Predictions of a model fitted to DFT for real and hypothetical materials (not first-principles results)

ordered MgTe₀.₇₅Se₀.₂₅ (space group P2/c) was studied in ML-HSE06, where its refractive index equals 2.65.
CdAl₆CaBaO₁₂ (space group P1̄) was studied in ML-r2SCAN, where its refractive index equals 1.72.
germanium selenide (space group Pnma) was studied in ML-HSE06, where its refractive index equals 3.44.
Ag2GaBTe4 (space group I-4) was studied in ML-r2SCAN, where its refractive index equals 3.18.
Li2SnF4 (space group R3) was studied in ML-HSE06, on the structure from r2SCAN+U, of the electrons alone, at long wavelengths, where its refractive index equals 1.587.
Mo₂BeSc₄ZrN₁₀ (space group R3̄m) was studied in ML-r2SCANh, of the electrons alone, at long wavelengths, where its refractive index equals 2.83.
Within ML-HSE06, of the electrons alone, at long wavelengths, Gd6TeO12 (space group R-3) is found to have a refractive index of 1.97.
Within ML-r2SCAN, KGe₂N₃ (space group Cmc2₁) is found to have a refractive index of 2.18.